Machine-learning estimates, not calculations

hexagonal PdTe (0001) grown on trigonal Pr2O2S (0001); surrogate r2SCAN+rVV10 (remark: this method failed a lab check: work of separation); interface separation energy: 0.98 J m⁻²
tetragonal TiGa3 (112) grown on β′-NbRu (111); surrogate r2SCAN+rVV10; interface separation energy: 3.9 J m⁻²
cubic Ir (110) grown on D022 NbGa3 (001); surrogate r2SCAN+rVV10; interface separation energy: 4.86 J m⁻²
hexagonal Zr (0001) grown on orthorhombic Ba2ZnSb2 (110); surrogate r2SCAN+rVV10 (remark: this method failed a lab check: work of separation); interface separation energy: 1.25 J m⁻²
ferroelectric orthorhombic ZrO2 (100) grown on antiperovskite K3AuO (100); surrogate r2SCAN+rVV10; interface separation energy: 0.76 J m⁻²
tetragonal Ti4O5 (001) grown on tetragonal Sr4As2O (001); surrogate r2SCAN+rVV10 (remark: this method failed a lab check: work of separation); interface separation energy: 1.44 J m⁻²
rhombohedral ZnSnF6 (01-12) grown on orthorhombic AlGaN2 (010) [wurtzite (10-10)]; surrogate r2SCAN+rVV10; interface separation energy: 0.84 J m⁻²
bcc Mo (100) grown on stannite Cu2CdGeTe4 (110); surrogate r2SCAN+rVV10 (remark: this method failed a lab check: work of separation); interface separation energy: 3.12 J m⁻²
bcc Cr (100) grown on cubic GaSb (110); surrogate r2SCAN+rVV10 (remark: this method failed a lab check: work of separation); interface separation energy: 1.91 J m⁻²
rhombohedral AlF3 (10-14) grown on orthorhombic Ag2BaSnS4 (001); surrogate r2SCAN+rVV10; interface separation energy: 0.83 J m⁻²
tetragonal AlGaAs2 (100) [zincblende (110)] grown on hexagonal CaIn2P2 (10-10); surrogate r2SCAN+rVV10; interface separation energy: 0.97 J m⁻²
cubic RuSi (110) grown on zinc-blende BeTe (110); surrogate r2SCAN+rVV10; interface separation energy: 1.29 J m⁻²
P63/mmc V2AlC(0001) on I4/mcm Ta2Ni(110); surrogate r2SCAN+rVV10; interface separation energy: 5.74 J m⁻²
tetragonal Ir3Si (110) grown on cubic ZnSe (110); surrogate r2SCAN+rVV10 (remark: this method failed a lab check: work of separation); interface separation energy: 2.19 J m⁻²
rhombohedral RbErO2 (10-14) grown on hexagonal MgTe (10-10); surrogate r2SCAN+rVV10; interface separation energy: 0.77 J m⁻²
rutile RuO2 (100) grown on cubic LaSn3 (110); surrogate r2SCAN+rVV10; interface separation energy: 2.39 J m⁻²